Output of a DFT surrogate for known or invented materials (not calculations)

[ML-r²SCAN+rVV10] K2BeCl4 in P2_1/m, No. 11: formation enthalpy = -2.11 eV/atom
[ML-r2SCAN] Sc4Co15B12As2 in I4mm, No. 107: formation enthalpy = -0.48 eV/atom
[ML-r²SCAN+rVV10] ordered SnTe0.8S0.2 in Pnma, No. 62: formation enthalpy = -0.30 eV/atom
[ML-r²SCAN+rVV10] B2S3 in Cm: formation enthalpy = -0.45 eV/atom
[ML-r2SCAN] La2Si2AsTe in P-4, No. 81: formation enthalpy = -1.05 eV/atom
[ML-r²SCAN+rVV10] TiWCo2Si2 in I-42d, No. 122: formation enthalpy = -0.53 eV/atom
[ML-r²SCAN+rVV10] Tl5GaI8 in Pmmn, No. 59: formation enthalpy = -0.64 eV/atom
[ML-HSE06] ordered Ba0.5Sr0.5Ta2N4 in P6_3/mmc, No. 194: formation enthalpy = -1.13 eV/atom
[ML-r2SCAN] Ni13Mg19 in Fm-3m, No. 225: formation enthalpy = -0.12 eV/atom
[ML-r²SCAN+U+rVV10] Te3Mo2O15 in R3c, No. 161: formation enthalpy = -1.33 eV/atom
[ML-r²SCAN+rVV10] U4SiBi3 in P2/c, No. 13: formation enthalpy = -0.35 eV/atom
[ML-r2SCAN] Th3GeBi2 in P-3m1, No. 164: formation enthalpy = -0.83 eV/atom